ML-HSE06+D3 gives SrAsO2I [Cc, No. 9] an estimated energy band gap of 4.37 eV.

ML-HSE06 predicts that GeIr4C5 [I-4m2, No. 119] has an estimated energy band gap of 0.00 eV.

ML-DD-r2SCANH with spin-orbit coupling gives HfO(OH)2 [P21/c] an estimated energy band gap of 7.64 eV.

ML-HSE06 predicts that Ca2Sc3GaSe8 [P2/m, No. 10] has an estimated energy band gap of 1.09 eV.

ML-HSE06 predicts that BaNbReO7 [R-3, No. 148] has an estimated energy band gap of 4.50 eV.

ML-evGW0 gives YInSe3 [Cmc21, No. 36] an estimated energy band gap of 2.72 eV.

ML-HSE06 gives Fe2Co2SnGePt5 [Fm-3m] an estimated energy band gap of 0.00 eV.

ML-HSE06 predicts that SrHf2O5 [Amm2, No. 38] has an estimated energy band gap of 5.15 eV.

ML-HSE06 gives C18H6Ag2B14 [P21/c] an estimated energy band gap of 2.10 eV.

ML-HSE06 predicts that Ti2Zn2Cr4TcP4O26 [P-1] has an estimated energy band gap of 2.73 eV.

ML-HSE06 gives Ca2MgO2Cl2 [I4/mmm] an estimated energy band gap of 5.59 eV.

ML-GW (G0W0@HSE06) predicts that KTaMoBr4O4 [P-1, No. 2] has an estimated energy band gap of 3.09 eV.

ML-HSE06 gives Ba3Zr3ScSb2O10 [P3m1] an estimated energy band gap of 0.00 eV.

ML-HSE06 predicts that NaTbSe2 [R-3m, No. 166] (remark: 4f levels left out) has an estimated energy band gap of 2.61 eV.

ML-HSE06 gives C36H20N10O10Pb2 [P-1, No. 2] an estimated energy band gap of 3.08 eV.

ML-HSE06 predicts that Fr2Cs2K3RbCl8 [P-1, No. 2] has an estimated energy band gap of 5.97 eV.

ML-G0W0 with spin-orbit coupling gives KClO4 [I41/a] an estimated energy band gap of 10.39 eV.

ML-HSE06 predicts that Sr2Sn [P63/mmc, No. 194] has an estimated energy band gap of 0.11 eV.

ML-HSE06 predicts that Li29MgZnO(CN2)15(NH2) [P1, No. 1] has an estimated energy band gap of 4.82 eV.

ML-HSE06 predicts that Ra2SrNi3As3OsO12 [Fm-3m, No. 225] has an estimated energy band gap of 1.57 eV.

ML-HSE06 predicts that Ru3SeBr6F [P-1, No. 2] has an estimated energy band gap of 0.98 eV.

ML-HSE06 predicts that AgSn4SbTe3S6 [P3m1, No. 156] has an estimated energy band gap of 0.00 eV.

ML-HSE06 gives V3F14 [P21/c, No. 14] an estimated energy band gap of 3.13 eV.

ML-HSE06 predicts that C18H32Cl2N2O4 [P-1, No. 2] has an estimated energy band gap of 5.31 eV.

ML-HSE06 gives CaGa2Si6As6O25 [R32, No. 155] an estimated energy band gap of 5.77 eV.

ML-HSE06 predicts that ZrPt4 [P4/mcc, No. 124] has an estimated energy band gap of 0.00 eV.

ML-HSE06 gives Cs2KNa4Sb3 [P-4m2, No. 115] an estimated energy band gap of 0.80 eV.

ML-HSEsol gives Rb3Au3Bi2 [R-3m, No. 166] an estimated energy band gap of 1.38 eV.

ML-HSE06 predicts that MgIrGa4 [Pmma, No. 51] has an estimated energy band gap of 0.00 eV.

ML-HSE06 predicts that Hg2Sb2O7 [C2/c] has an estimated energy band gap of 1.56 eV.

ML-HSE06 predicts that LaYNBr3 [C2/m, No. 12] has an estimated energy band gap of 3.21 eV.

ML-HSE06 predicts that CdGd2BeO5 [Pna21, No. 33] has an estimated energy band gap of 4.19 eV.